Predictions of a model fitted to DFT for known or invented materials (not simulated directly)

[ML-r2SCAN with HSE06 band edges] PdZnK2Se5 (space group #131), zinc self-interstitial (Zn_{i}) (remark: further charges may be stable): transition level above valence band (+1/0) = 1.0 eV
[ML-r2SCAN meta-GGA] strontium metaniobate (space group #123): mean electron effective mass = 0.5 m_e